These calculated values have been blurred a little, so none is exact.

For a system consisting of the fluorine interstitial at the interface between In0.25Ga0.75As and the GaAs(001) substrate (1.56 × 10¹⁴ atoms per square centimeter), the approximate HSE06 ΔE_seg (In0.25Ga0.75As bulk → interface) is 0.0 eV.
Based on approximate r2SCAN, the ΔE_seg (Al0.5Ga0.5As bulk → interface) for the fluorine interstitial at the interface between Al0.5Ga0.5As and the GaAs(001) substrate (1.56 × 10¹⁴ atoms per square centimeter) is estimated at about -0.1 eV.
With the approximate r2SCAN functional, the ΔE_seg (InP bulk → interface) for Mg in place of Al or In at the interface of In0.5Al0.5As on InP(001) (0.72×10¹⁴ per cm²) works out to about -0.02 eV.
If approximate r2SCAN is used for Ge_Al or Ge_Ga at the Al0.25Ga0.75N/GaN(0001) interface (2.85 × 10¹⁴ atoms per square centimeter), the resulting ΔE_seg (Al0.25Ga0.75N bulk → interface) is about 0.0 eV.
For substitutional B on the Al, Ga or In site at the In0.5Al0.5P/In0.5Ga0.5P(001) heterointerface (1.55 × 10¹⁴ atoms per square centimeter), the ΔE_seg (In0.5Ga0.5P bulk → interface) at the approximate HSE06 level of theory is about 0.0 eV.
For the ΔE_seg (GaAs bulk → interface) of Be_Al or Be_Ga at the AlAs/GaAs(001) interface (1.56 × 10¹⁴ atoms per square centimeter), approximate HSE06 yields 0.01 eV.
The ΔE_seg (GaN bulk → interface) that approximate HSE06 assigns to O in place of N at the interface of In0.25Ga0.75N on GaN(0001) (2.85×10¹⁴ per cm²) is about -0.50 eV.
The approximate r2SCAN prediction for the ΔE_seg (In0.25Ga0.75As bulk → interface) of bismuth substituted for arsenic at the interface of In0.25Ga0.75As grown on GaAs(001) (1.56 × 10¹⁴ atoms per square centimeter) is about -0.03 eV.
Applied to a substitutional Te impurity (Ge or Si site) at the Si0.75Ge0.25-on-Si(001) interface (1.69 × 10¹⁴ atoms per square centimeter) (remark: the alloy is an ordered stand-in), approximate r2SCAN gives the ΔE_seg (Si0.75Ge0.25 bulk → interface) as 0.0 eV.
The short answer is that the approximate r2SCAN ΔE_seg (In0.5Ga0.5P bulk → interface) for antimony substituted for phosphorus at the interface of In0.5Al0.5P grown on In0.5Ga0.5P(001) (0.78 × 10¹⁴ atoms per square centimeter) is 0.0 eV.
Within the approximate r2SCAN approximation, the ΔE_seg (In0.5Ga0.5As bulk → interface) for the fluorine interstitial at the interface between In0.5Ga0.5As and the InP(001) substrate (1.43 × 10¹⁴ atoms per square centimeter) takes the value about -0.1 eV.
The short answer is that the approximate r2SCAN ΔE_seg (In0.5Ga0.5As bulk → interface) for Mg_Ga or Mg_In at the In0.5Ga0.5As/InP(001) interface (0.72 × 10¹⁴ atoms per square centimeter) is 0.10 eV.
In this work, the ΔE_seg (Al0.5Ga0.5As bulk → interface) for sulfur substituted for arsenic at the interface of Al0.5Ga0.5As grown on GaAs(001) (1.56 × 10¹⁴ atoms per square centimeter) at the approximate HSE06 level is 0.03 eV.
